However they are worded, all statements below give machine-learned estimates of the named method's results, not calculations or measurements. Some random noise has been added.

Density functional theory with ML-HSE06 puts the pair binding energy (energy of the isolated neutral defects minus that of the neutral pair) for the N monovacancy and Y at a site normally held by N side by side in orthorhombic Si2N2O at 2.1 eV.
Turning to a complex of C on the Sr sublattice and an interstitial Ru atom at nearest-neighbour separation in SrTiO3 (I4/mcm), the ML-HSE06 pair binding energy (energy of the isolated neutral defects minus that of the neutral pair) amounts to 3.4 eV.
In the ML-HSE06 description of the Si-on-O substitution and interstitial F in adjacent positions in the CeO2 lattice (remark: all defects neutral), the pairwise binding energy is about 0.13 eV.
For the defect-pair binding energy of substitutional H on the Se site next to the Ni interstitial in zinc-blende ZnSe (remark: all defects neutral), ML-HSE06 yields about 2.67 eV.
For the neutral-state binding energy of the Na_i defect and Co at an interstitial site on neighbouring sites in tetragonal SrTiO3, ML-HSE06 yields 1.2 eV.
When a vacancy on the W sublattice with the Cd_W substitutional defect as its nearest neighbour in monolayer WSe2 is treated with ML-HSE06, the pair stabilization energy (energy saved by combining two neutral defects into a neutral complex) is 0.37 eV.
For a system consisting of a defect pair in rhombohedral LaAlO3 with a vacancy on the Al sublattice next to a single Mg atom replacing La, the ML-HSE06 defect-pair binding energy (all species neutral, positive for attraction) is about -0.35 eV.
For a system consisting of GaP (F-43m) with an empty P lattice site sitting right next to Cu occupying one Ga site (remark: all defects neutral), the ML-HSE06 defect-pair binding energy is 2.06 eV.
When a complex of substitutional Nb on the Mo site and an extra C atom on the monolayer at nearest-neighbour separation in monolayer MoSe2 is treated with ML-HSE06, the pair binding strength (energy by which the neutral pair lies below its separate neutral constituents) is 0.9 eV.
According to ML-HSE06, the neutral-pair binding energy for substitutional B on the Ga site and the P vacancy on neighbouring sites in zinc-blende GaP equals about 0.4 eV.
